Crystal	Space group	System	Method	Remark	Result
Fe3La2Ni4O23Y6	Immm	-	ML-r²SCAN+U	-	G 86 GPa
amorphous Bi0.19Ge0.3Si0.43Se0.08	-	-	ML-r²SCAN	a learned potential made the glass	static dielectric constant ε0 21.0
amorphous Zr0.7Er0.3O1.85 on GaSb	-	-	ML-r²SCAN with hybrid band edges	a learned potential made the glass; this method failed a lab check; 4f levels left out	conduction-edge offset (insulator relative to the semiconductor) 1.95 eV
monolayer α-In2Se3 (tetrahedral In down) on Mg(10-10)	-	-	ML-r²SCAN+rVV10	-	unrelaxed work of separation W_sep 1.10 J m-2
Fe0.64Zr0.19B0.17 glass	-	-	ML-r²SCAN	a learned potential made the glass	density (d) 7.15 g cm⁻³
AlGeLa2	P2_1/m	-	ML-r²SCAN, quasi-harmonic to first order	-	mean linear thermal expansion coefficient at 300 K from r2SCAN 10.8 10⁻⁶/K
Ce3La6N10	Cm	La hopping between interstitial positions, ion charge: 2, path: the easiest	ML-HSE06 on a learned potential's paths	-	migration barrier Em 0.95 eV
amorphous ScSiOxNy (Sc:Si = 62:38, O:N = 62:38)	-	-	ML-HSE	a learned potential made the glass	predicted bandgap energy with band tails included 3.97 eV
a-SiO2/a-HfO2 (oxide layer: 50% C + 50% Ti)	-	-	ML-r²SCAN	a learned potential made the glass; this method failed a lab check; the HfO2 is largely crystalline	change in threshold voltage -0.274 V
amorphous Al39Si32Ta29 oxide	-	-	an ML model of a learned potential	-	mass per unit volume 3.99 g cm⁻³
Ag6O8SSi	I4_1/amd	N-on-S substitution	an ML model of the study of a defect (r²SCAN, against HSE06's band edges)	further charges may be stable	E_form (mid-gap Fermi level, growth conditions favoring the defect) 4.40 eV
amorphous Sb23Ge8Se55Te14	-	-	ML-r²SCAN with HSE06's shift	a learned potential made the glass; this method failed a lab check	predicted optical band gap (Tauc) 1.21 eV